# Neural-network predictions for real and hypothetical materials

Task: estimate the ML-HSE result for C7H7NO5S (space group P-1).
Answer: high-frequency relative permittivity 2.75

Q: What does ML-r²SCAN give for YGaF6 (space group R-3)?
A: The r2SCAN electronic dielectric constant is 2.08.

Task: estimate the ML-r²SCAN result for Sr2BN2H (space group Pnma).
Answer: r2SCAN electronic dielectric constant 3.79

Q: What does ML-HSE give for NaCaBe2(BO3)2F (space group Cc)?
A: The high-frequency relative permittivity is 2.48.

Q: What does ML-r²SCAN give for SrMg3Cu8Sn4S16 (space group I-4)?
A: The high-frequency relative permittivity is 8.2.

Task: estimate the ML-r²SCAN result for BiS2 (space group Pnna).
Answer: high-frequency relative permittivity 11.4

Q: What does ML-r²SCAN give for ZnAlSiP3 (space group Cm)?
A: The r2SCAN electronic dielectric constant is 8.7.

Q: What does ML-r²SCAN give for KNaLiAs (space group Cm)?
A: The high-frequency relative permittivity is 5.94.

Q: What does ML-HSE give for CaZnSbF (space group P4/nmm)?
A: The high-frequency relative permittivity is 8.1.

Q: What does ML-r²SCAN give for Li2NaGaS4 (space group I-42m)?
A: The r2SCAN electronic dielectric constant is 4.56.

Task: estimate the ML-r2SCAN+U and PBEsol+U result for RaAl4O9 (space group P2/c).
Answer: high-frequency relative permittivity 3.22

Task: estimate the ML-HSE result for CdSnHgSb6Te12 (space group P3).
Answer: high-frequency relative permittivity 22.5

Q: What does ML-HSE give for KSO2 (space group Pc)?
A: The high-frequency relative permittivity is 2.39.

Task: estimate the ML-HSE result for HfTi4CO12 (space group R3m).
Answer: high-frequency relative permittivity 4.48

Task: estimate the ML-r²SCAN result for Ba2LaPO6 (space group Fm-3m).
Answer: r2SCAN electronic dielectric constant 4.01

Q: What does ML-HSE give for NaMnAuO4 (space group Imma)?
A: The high-frequency relative permittivity is 5.23.

Q: What does ML-r2SCAN and r2SCAN+rVV10 give for GaIn4Sb5 (space group Imm2)?
A: The high-frequency relative permittivity is 15.6.

Q: What does ML-HSE give for CuGa3O6 (space group P21/m)?
A: The high-frequency relative permittivity is 4.78.

Q: What does ML-r²SCAN give for CaSnO2S (space group P4mm)?
A: The high-frequency relative permittivity is 4.51.

Task: estimate the ML-r²SCAN result for Ag3VS4 (space group I-42m).
Answer: r2SCAN electronic dielectric constant 9.4

Task: estimate the ML-r²SCAN result for MgGaTiN3 (space group Cc).
Answer: high-frequency relative permittivity 5.78

Q: What does ML-r2SCANh give for SrTi2Be2PbCO10 (space group P-1)?
A: The high-frequency relative permittivity is 3.89.

Task: estimate the ML-HSE result for MnAl2Te4 (space group P-42m).
Answer: high-frequency relative permittivity 6.82

Q: What does ML-r²SCAN give for Cs5CI4 (space group P-1)?
A: The r2SCAN electronic dielectric constant is 2.81.